Estimated by a model fitted to DFT

formula, theory, remark, W_sep [J m⁻²]
Fm-3m ZrB12(100) on P63/mcm Ta5N6(10-10), ML-predicted r²SCAN+rVV10, -, 4.22
film of hexagonal beryllium oxide (10-10) on tetragonal thallium indium ditelluride (110), ML-predicted r²SCAN+rVV10, -, 0.33
film of orthorhombic antimony selenide (100) on tetragonal barium titanate (110), ML-predicted r²SCAN+rVV10, -, 0.53
film of C15 YPt2(111) on trigonal Co2AlSi2(11-20), ML-predicted r²SCAN+rVV10, -, 3.29
tantalum(110) in contact with vanadium monoboride (111), ML-predicted r²SCAN+rVV10, "this method has passed no lab check, and failed one on pairs that react", 5.08
film of bcc niobium(110) on cubic MgAu(110), ML-predicted r²SCAN+rVV10, -, 3.25
film of TiSi2-type RuAl2(001) on orthorhombic platinum tetrafluoride (100), ML-predicted r²SCAN+rVV10, -, 4.22
film of hexagonal Zr5Ge3(0001) on cubic gallium arsenide (111)B, ML-predicted r²SCAN+rVV10, this method failed a lab check: work of separation, 2.59
film of orthorhombic dinickel germanide (100) on tetragonal terbium oxytelluride (102), ML-predicted r²SCAN+rVV10, this method failed a lab check: work of separation, 1.49
film of tetragonal Nb3B2(100) on tetragonal Ti5Si4(100), ML-predicted r²SCAN+rVV10, -, 5.02
F-43m GaSb(111)A on P63mc CuI(0001)B, ML-predicted r²SCAN+rVV10, -, 0.85
film of cubic AuZn(110) on cubic lanthanum antimonide (100), ML-predicted r²SCAN+rVV10, -, 1.39
film of tetragonal Nb4N5(100) on cubic lanthanum monosulfide (100), ML-predicted r²SCAN+rVV10, -, 1.87
film of monoclinic Pt3Si(110) on rhombohedral chromium tribromide (0001), ML-predicted r²SCAN+rVV10, this method failed a lab check: work of separation, 0.43
P63/mmc Be(0001) on Pmn21 Ag3AsS4(010), ML-predicted r²SCAN+rVV10, this method failed a lab check: work of separation, 1.46
film of α-BaCu2S2(001) on orthorhombic molybdenum trioxide (100), ML-predicted r²SCAN+rVV10, -, 0.88